Properties predicted by machine learning for known or invented materials:

- rhombohedral Hf2Zr2Ge3O [R-3m, No. 166]: ML-DFT-r2SCAN universal anisotropy index 0.64
- Pm2Ni3Hg5GeO13 [Cmcm]: ML-DFT-r2SCAN vibrational free energy (100 K) 51.4 meV/atom
- orthorhombic SrNi2Ir [Pmmn, No. 59]: ML-DFT-r2SCAN lowest plasmon 9.2 eV
- Na2ZrPd4O11 [C2/c]: ML-r2SCAN shifted to the HSE06 gap onset of direct absorption at 10 per μm 3.09 eV
- CsAgO2 [Cmcm]: ML-DFT-r2SCAN cohesive energy 3.12 eV/atom
- cubic La6CBi2Sb [Fm-3m, No. 225]: ML-r2SCAN+rVV10 reflectance (550 nm) 33.9 %
- Sr(OH)Br [C2/m]: ML-DFT-r2SCAN electron polaron binding 90 meV
- hexagonal ordered MoSe0.5S1.5 [P-6m2, No. 187]: ML-r2SCAN+rVV10 vibrational free energy (200 K) 38.5 meV/atom
- BaRu2O6 [P-31m]: ML-DFT-r2SCAN largest spin moment within a sphere 1.45 μB
- rhombohedral Ca3TaZr3N8 [R-3m, No. 166]: ML-DFT-r2SCAN hydrostatic bulk modulus 164 GPa
- triclinic LuBO3 [P-1, No. 2]: ML-r2SCAN shifted to the HSE06 gap refractive index at 589 nm 1.80
- orthorhombic Ti3V3Ir2 [Pmm2, No. 25]: ML-DFT-r2SCAN elastic constant (C66) 80.4 GPa